Surrogate-model predictions

Compound  Method  Remark  Work of separation [J/m²]
hexagonal CrSb(0001) on tetragonal GeO2(100)  ML-estimated r2SCAN+rVV10  this method failed a lab check: work of separation  1.2
hexagonal ZrB2(0001) on cubic Li2O(111)  ML-estimated r2SCAN+rVV10  this method failed a lab check: work of separation  1.4
monoclinic La2SiO5(100) on orthorhombic MgSiN2(010)  ML-estimated r2SCAN+rVV10  -  1.5
Fd-3m LaPt2(110) on P63/mmc V2AlC(0001)  ML-estimated r2SCAN+rVV10  -  3.8
hexagonal Er(10-10) on cubic Mo3Al2C(100)  ML-estimated r2SCAN+rVV10  -  3.8
cubic YB12(111) on cubic Si(100)  ML-estimated r2SCAN+rVV10  this method failed a lab check: work of separation  3.3
hexagonal CrSb(0001) on hexagonal Ti5Si3(10-11)  ML-estimated r2SCAN+rVV10  -  3
cubic TiRe(110) on tetragonal MgF2(110)  ML-estimated r2SCAN+rVV10  this method failed a lab check: work of separation  0.8
tetragonal Y2BiO2(001) on orthorhombic BaTiO3(010)  ML-estimated r2SCAN+rVV10  this method failed a lab check: work of separation  1.7
rhombohedral NiS(10-11) on rhombohedral NaErS2(10-14)  ML-estimated r2SCAN+rVV10  this method failed a lab check: work of separation  0.7
hexagonal Mo2GaC(10-12) on tetragonal Nb5Te4(110)  ML-estimated r2SCAN+rVV10  -  1.4
Ta-terminated TaN(0001) (ε-TaN type)–TiAl(101) interface  ML-estimated r2SCAN+rVV10  this method has passed no lab check, and failed one on pairs that react  4.9
tetragonal MnGa(001) on hexagonal CuAlO2(10-10)  ML-estimated r2SCAN+rVV10  this method failed a lab check: work of separation  1.9
cubic Ir(111) on cubic ZrN(100)  ML-estimated r2SCAN+rVV10  -  3.7
Pm-3m PdCu3(111) on Fm-3m SrO(100)  ML-estimated r2SCAN+rVV10  this method failed a lab check: work of separation  0.9
orthorhombic V3B4(001) on cubic Cr(100)  ML-estimated r2SCAN+rVV10  -  6.6
TiSi2(010) (Cmcm) on orthorhombic Ca3VN3(100)  ML-estimated r2SCAN+rVV10  this method failed a lab check: work of separation  1.7
Fm-3m Pd(111) on C2/m CuAl(001)  ML-estimated r2SCAN+rVV10  -  4.1
Im-3m Na(110) on Pnnm Zr2Se(100)  ML-estimated r2SCAN+rVV10  -  0.9
cubic PrMg(111) on cubic VN(100)  ML-estimated r2SCAN+rVV10  -  2
hexagonal MoP(10-10) on orthorhombic GeF2(011)  ML-estimated r2SCAN+rVV10  this method failed a lab check: work of separation  0.4
cubic PaN(100) on cubic Mo3Ga(111)  ML-estimated r2SCAN+rVV10  -  3.6
rhombohedral NiS(02-21) on tetragonal Nb4O5(100)  ML-estimated r2SCAN+rVV10  -  3.4
cubic RuAl(110) on tetragonal WSi2(101)  ML-estimated r2SCAN+rVV10  -  4.1